A fitted model's guesses

Calculations on Ba3 Ir1 La1 O6 (space group No. 12) with ML-r2SCAN shifted to the HSE06 gap yield a birefringence at 589 nm of 0.129.